Neural-network predictions for possibly hypothetical materials (not simulated directly)

ML-DFT (r2SCAN) run on LiBeAs (lithium beryllium arsenide) [Pccn] finished: predicted least direct gap slope with log volume = 0.73 eV